Machine-learning estimates, not calculations

Within estimated HSE06 hybrid DFT, migration of the Fe_Zn–Vac_Zn pair in zinc selenide ZnSe (q = -1) is found to have a migration barrier of 1.42 eV.
Within surrogate HSE06 hybrid DFT, Lu_i migration in zircon-type ZrSiO4 (No. 141) (q = +3) is found to have a migration barrier of 0.92 eV.
Within ML-estimated r2SCAN meta-GGA, interstitial vanadium diffusion in wurtzite BeO (No. 186) (q = +2) is found to have a migration barrier of 1.7 eV.
A defect pair of O-site Te and O-site C in alpha-Al2O3 was studied in ML-predicted HSE06 hybrid DFT (remark: shallow levels aren't counted), where its (3+/2+) CTL below the CBM equals 6.25 eV.
A defect pair of Zn-site Hf and Zn-site Al in zinc-blende ZnS (No. 216) was studied in ML-predicted HSE06 hybrid DFT (remark: shallow levels aren't counted), where its (2+/+) CTL above the VBM equals 2.12 eV.
Ga on N's site next to Y on Si's site in beta-Si3N4 (P63/m) was studied in surrogate HSE06 hybrid DFT (remark: shallow levels aren't counted), where its (4+/3+) CTL below the CBM equals 5.69 eV.
Within estimated HSE06 hybrid DFT, a defect pair of substitutional Zn and substitutional Sn in Ge (remark: shallow levels aren't counted) is found to have a (−/2−) CTL above the VBM of 0.18 eV.
A defect pair of B-site Sn and B-site Sb in hexagonal BN was studied in ML-predicted HSE06 hybrid DFT (remark: shallow levels aren't counted), where its (0/−) CTL above the VBM equals 3.43 eV.
W_i migration in gallium phosphide GaP (q = +2) was studied in estimated r2SCAN meta-GGA, where its migration barrier equals 1.31 eV.
A defect pair of an interstitial Na atom and an interstitial F atom in 4H-SiC was studied in ML-HSE06 hybrid DFT, where its complex binding energy (E_F = E_v + E_g/2, positive = bound) equals 0.86 eV.
A defect pair of O-site S and Sn-site B in α-SnO (No. 129) was studied in estimated HSE06 hybrid DFT, where its complex binding energy ((B_Sn-S_O)^0 formed from B_Sn^0 + S_O^0, positive = bound) equals 0.54 eV.
Re_i migration in bulk 2H-WS2 (No. 194) (q = +1) was studied in ML-estimated r2SCAN meta-GGA, where its migration barrier equals 1.31 eV.